Surrogate-model predictions (not first-principles results):

- MgO6PbSi2 (space group Amm2): ML-DFT (r2SCAN) hole Frohlich coupling 7
- ordered GaSiAsSe0.6S0.4 (space group P21): ML-r²SCAN+rVV10 and r²SCAN hole Frohlich coupling 0.3